A fitted model's guesses for possibly hypothetical materials

* Sc2Te2Se [C2/c]: ML-r2SCAN+rVV10 bulk modulus 47 GPa
* a-Se₄₅Te₃₇Zr₁₈: ML-r2SCAN+rVV10 (remark: a learned potential made the glass) E-modulus 23 GPa
* Mo(110) on top of LaPO₄(010): ML-r2SCAN+rVV10 with HSE06 band edges Ec − EF at the interface 3.1 eV
* MgAl3Ni9Ru3 [P4/mmm]: ML-r2SCAN (remark: without LO-TO splitting) highest phonon wavenumber at q = 0 (without LO–TO splitting) 371 1/cm
* rhombohedral CsTmTe₂ [R3̄m], Cs interstitial (Csᵢ): ML-DD-RSH-CAM (remark: further charges may be stable; 4f levels left out) transition level ε(+/0) measured from the VBM 2.3 eV
* tetragonal Ba₃H₅I [I4̄]: ML-r2SCAN+rVV10 E_f -0.9 eV per atom
* Hf2V4In2N [I4/mmm]: ML-r2SCAN modulus of rigidity 65 GPa
* hexagonal Bi₂Te₃ [P6₃/mmc], (101̄1) surface: ML-r2SCAN ionization potential 5.2 eV
* Au2AlP3S12 [P-42m]: ML-r2SCAN electron effective mass 1.3 m0
* BaBPO5 [P3221], F on O's site: ML-r2SCAN with HSE06 band edges (remark: further charges may be stable) transition level ε(0/-) measured from the VBM 4.5 eV
* ZrNi on F-terminated diamond(001): ML-r2SCAN with HSE06 band edges (remark: this method failed a lab check) Ec − EF at the interface 0.5 eV
* hexagonal MgIn₂GeO₆ [P6₃/m]: ML-r2SCAN+U electron effective mass 0.3 m0
* K2InP2S8 [P-62m]: ML-r2SCAN modulus of rigidity 6 GPa
* a-Se₆₃Ti₁₇Sb₁₅S₅: ML-r2SCAN+rVV10 (remark: a learned potential made the glass) formation energy E_f -0.6 eV per atom
* orthorhombic PbZrSe₃ [Amm2], (010) surface, from the bulk band edges: ML-r2SCAN ionization potential 5.4 eV
* Si₁₋ₓGeₓ (x = 0.65625)/Si₁₋ₓGeₓ (x = 0.53125) grown on Si₀.₅Ge₀.₅(110): ML-HSE06+SOC (remark: this method failed a lab check) conduction band offset of Si₀.₄₆₈₇₅Ge₀.₅₃₁₂₅ with respect to Si₀.₃₄₃₇₅Ge₀.₆₅₆₂₅ 0.0 eV
* ScZn on InAs(110): ML-r2SCAN with HSE06 band edges (remark: this method failed a lab check) Ec − EF at the interface -0.6 eV
* Zr(0001)/single-layer MoSSe (S side down): ML-r2SCAN+rVV10 with HSE06 band edges (remark: this method failed a lab check) Ec − EF at the interface 0.7 eV
* amorphous Sb64K17Se19: ML-r2SCAN+rVV10 (remark: a learned potential made the glass) E-modulus 26 GPa
* cubic Cs₂LiPO₄ [F4̄3m]: ML-PBEsol bulk modulus 44 GPa
* BeZn2Te3 [Cc], (11-1) surface: ML-r2SCAN ionization potential 5.5 eV
* rhombohedral Li₂Pt₂Ge [R3̄m], (101̄7) surface: an ML model of the study of adsorption in HSE06 (starting from r2SCAN+rVV10's structures) HSE06 adsorption energy of CO -1.4 eV
* CaMg₂ on a CdS(0001) substrate: ML-r2SCAN specific interface energy γi -2.6 J m⁻²
* tetragonal Ba₁₂CaZr₆Se₅S₂₀ [I4/mmm]: ML-HSE06 estimated band gap Eg 1.2 eV
* orthorhombic CuC₂N₃ [Cmcm], vanadium substitutional on Cu: ML-r2SCAN+rVV10 with HSE06 band edges (remark: further charges may be stable) transition level ε(0/-) measured from the VBM 3.0 eV
* a-Se₅₇Ge₂₃Sb₁₆In₄: ML-r2SCAN+rVV10 (remark: a learned potential made the glass) formation energy E_f -0.2 eV per atom
* Sn2Se5 [C2/m], interstitial H: an ML model of the study of a defect (r2SCAN+rVV10, against HSE06's band edges) (remark: further charges may be stable) defect formation energy E_f (EF at midgap, most favorable chemical potentials) 1.0 eV
* Ca3Ir2Sn4 [C2/m]: ML-r2SCAN bulk modulus 65 GPa
* cubic Mn₄GeS₈ [F4̄3m]: ML-r2SCAN bulk modulus 52 GPa
* Au [Fm-3m], dilute Ti solute: ML-r2SCAN heat of solution with respect to the pure elemental solute -1.2 eV
* monoclinic PdV₂S₆ [C2/m]: ML-r2SCAN+rVV10 bulk modulus 46 GPa
* monoclinic C₄H₂O₄Cl₂ [P2₁/c]: ML-r2SCAN+rVV10 hole effective mass mp* 6 m0